Estimated by a model fitted to DFT

crystal; space group; case; method; result
low quartz (silicon dioxide); -; Be replacing Si paired with a Si vacancy defect; estimated HSE06; association energy (positive if bound) for Be_Si′ + Vac_Si^{×} -> (Be_Si-Vac_Si)′ 1.82 eV
ZnTe (zinc telluride); F-43m; interstitial F paired with interstitial vanadium; ML-predicted HSE06; association energy (positive if bound) for F_i′ + vanadium_i^{•} -> (F_i-vanadium_i)^{×} 0.66 eV
wurtzite zinc(II) oxide; P6_3mc; In replacing Zn paired with interstitial F; surrogate HSE06; association energy (positive if bound) for In_Zn^{•} + F_i^{×} -> (In_Zn-F_i)^{•} 0.14 eV
rutile TiO2; P42/mnm; F on O's site next to Na on Ti's site; ML-HSE06; association energy (positive if bound) for neutral pair from neutral constituents 3.34 eV
zinc-blende gallium(III) arsenide; -; F replacing As paired with Hf replacing Ga; surrogate HSE06; association energy (positive if bound) for p-type limit, E_F = E_v -0.2 eV
zinc-blende InP; F-43m; P on In's site next to interstitial Co; estimated HSE06; association energy (positive if bound) for P_In^{••} + Co_i^{•} -> (P_In-Co_i)^{•••} -0.59 eV
4H-silicon carbide; P6_3mc; Nb replacing C paired with interstitial Cl; estimated HSE06; association energy (positive if bound) for Nb_C^{×} + Cl_i^{•} -> (Nb_C-Cl_i)^{•} 1.03 eV
C; Fd-3m; N on C's site next to Zn on C's site; ML-predicted HSE06; association energy (positive if bound) for neutral pair from neutral constituents 5.36 eV
α-aluminium oxide; -; Fe replacing Al paired with interstitial Cu; ML-estimated HSE06; association energy (positive if bound) for Fe_Al^{•} + Cu_i^{••} -> (Fe_Al-Cu_i)^{•••} -0.15 eV
HfO2 (hafnium dioxide); Pca2_1; Lu replacing Hf paired with Ti replacing Hf; surrogate HSE06; association energy (positive if bound) for Lu_Hf′ + Ti_Hf′ -> (Lu_Hf-Ti_Hf)′′ -0.11 eV
tetragonal rutile stannic oxide; -; Ca replacing Sn paired with Sr replacing Sn; surrogate HSE06; association energy (positive if bound) for p-type limit, E_F = E_v 1.28 eV
zircon-type hafnium orthosilicate; -; B replacing Si paired with Fe replacing Si; surrogate HSE06; association energy (positive if bound) for B_Si′ + Fe_Si^{•} -> (B_Si-Fe_Si)^{×} 0.72 eV
w-aluminum nitride; -; K replacing Al paired with interstitial Mn; ML-predicted HSE06; association energy (positive if bound) for K_Al′′ + Mn_i^{×} -> (K_Al-Mn_i)′′ 0.49 eV
B3 aluminum arsenide; -; Ga replacing Al paired with Li replacing Al; surrogate HSE06; association energy (positive if bound) for E_F = E_v + E_g/2 -0.01 eV
2H-molybdenum(IV) sulfide; P6_3/mmc; Ga replacing Mo paired with Ti replacing Mo; estimated HSE06; association energy (positive if bound) for Ga_Mo′ + Ti_Mo^{×} -> (Ga_Mo-Ti_Mo)′ 0.28 eV
cubic indium sesquioxide; -; I replacing O paired with an In vacancy defect; ML-predicted HSE06; association energy (positive if bound) for I_O^{•} + Vac_In^{×} -> (I_O-Vac_In)^{•} 3.28 eV
germanium-I; -; substitutional Ga paired with interstitial Co; ML-HSE06; association energy (positive if bound) for Ga_Ge′ + Co_i^{•} -> (Ga_Ge-Co_i)^{×} 0.42 eV
diamond cubic silicon; -; substitutional Au paired with substitutional O; ML-predicted HSE06; association energy (positive if bound) for Au_Si′ + O_Si^{×} -> (Au_Si-O_Si)′ 1.99 eV
wurtzite gallium(III) nitride; P6_3mc; Li replacing Ga paired with Na replacing Ga; surrogate HSE06; association energy (positive if bound) for neutral pair from neutral constituents 1.82 eV
cubic gallium(III) phosphide; -; Cd replacing Ga paired with F replacing P; surrogate HSE06; association energy (positive if bound) for Cd_Ga′ + F_P^{×} -> (Cd_Ga-F_P)′ 0.79 eV
HfZrO4 (HZO); Pc; C replacing O paired with K replacing Zr, an ordered alloy; ML-predicted HSE06; association energy (positive if bound) for C_O^{•} + K_Zr′′′ -> (C_O-K_Zr)′′ 1.57 eV
BN (boron nitride); F-43m; Be replacing B paired with Ca replacing B; estimated HSE06; association energy (positive if bound) for Be_B′ + Ca_B^{•} + h⁺ -> (Be_B-Ca_B)^{•} 1.42 eV
tetragonal stannous oxide; -; Mg replacing Sn paired with a Sn antisite on the O site; estimated HSE06; association energy (positive if bound) for Mg_Sn^{×} + Sn_O^{••} -> (Mg_Sn-Sn_O)^{••} 2.56 eV
zircon (ZrSiO4); -; Ta replacing Zr paired with Y replacing Zr; ML-predicted HSE06; association energy (positive if bound) for Ta_Zr^{×} + Y_Zr′ -> (Ta_Zr-Y_Zr)′ 0.08 eV
zinc-blende GaSb; F-43m; S on Sb's site next to interstitial Cu; estimated HSE06; association energy (positive if bound) for neutral pair from neutral constituents 0.63 eV
hexagonal La2O3; P-3m1; Ge on La's site next to Re on La's site; ML-HSE06; association energy (positive if bound) for Ge_La^{•} + Re_La^{•••} -> (Ge_La-Re_La)^{••••} 0.37 eV
tetragonal strontium titanium oxide; I4/mcm; interstitial K paired with interstitial vanadium; ML-estimated HSE06; association energy (positive if bound) for K_i^{•} + vanadium_i^{•} -> (K_i-vanadium_i)^{••} 0.03 eV
β-Ga2O3; C2/m; Be on Ga's site next to interstitial Mn; estimated HSE06; association energy (positive if bound) for Be_Ga′ + Mn_i^{•} -> (Be_Ga-Mn_i)^{×} 1.08 eV
monoclinic zirconium oxide; P2_1/c; Zr antisite on the O site paired with interstitial F; ML-estimated HSE06; association energy (positive if bound) for Fermi level at the host's own trapped hole's level 0.69 eV
CuAu-I ordered InGaAs2; -; Nb replacing Ga paired with Si replacing Ga, an ordered alloy; estimated HSE06; association energy (positive if bound) for Nb_Ga^{••} + Si_Ga^{•} -> (Nb_Ga-Si_Ga)^{•••} -0.52 eV
InGaZnO4 (IGZO); P2/m; Re replacing Ga paired with Sn replacing Ga, an ordered alloy; ML-HSE06; association energy (positive if bound) for Re_Ga^{•••} + Sn_Ga^{•} -> (Re_Ga-Sn_Ga)^{••••} -0.96 eV
rhombohedral LaAlO3; R-3c; Ca on La's site next to Cu on Al's site; ML-HSE06; association energy (positive if bound) for neutral pair from neutral constituents 0.52 eV